{"compound": "MgSnAsP", "space_group": "I212121", "method": "ML-DFT (r2SCAN)", "hole polaron effective mass [mₑ]": 0.356}
{"compound": "Mg7VAs6Se2", "space_group": "P-1", "method": "ML-r2SCAN+rVV10 and r2SCAN", "total infrared intensity [km/mol]": 4724}
{"compound": "TlBeInCl4", "space_group": "P21/m", "method": "ML-r2SCAN with spin–orbit coupling", "CB spin-splitting coefficient α [eV Å]": 0.0000}
{"compound": "Ca5Sm2Ir", "space_group": "R-3m", "method": "ML-DFT (r2SCAN)", "interband part of Im ε(ω) at a photon energy of 1.25 eV": 19.8}